Estimates, from a fitted model

# ML-estimated hardness [GPa]; ML-estimated polycrystalline bulk modulus [GPa]
Ru0.9Rh0.1 (P6_3/mmc) is 3.8 311
SrDyHgS3 is 2.1 54
Pd2.94Au0.06Pb is 2.3 146
CrDyFeCoLu is 4.5 91
Ti2Al0.9Sn0.1C is 5.2 142
Ca0.931Mg2.061Al0.0072Ga0.0008 is 2.0 31.7
LaY2NbO7 (Cmcm) is 7.9 129
Sc2FeO4 is 9 167
La0.02Ti2.98Si is 12 123
CeZr4 is 1.6 69
Ba3Ca4NiGe4 is 2.8 37.1
Zr2Si3 is 12 139
Ba2Cu3(IS2)2 is 1.5 38.6
SbS3 is 0.9 18.0
AlCdInTe8Zn4 is 1.8 37.7
Fe0.97Sb1.791Bi0.199As0.02O4 is 2.7 51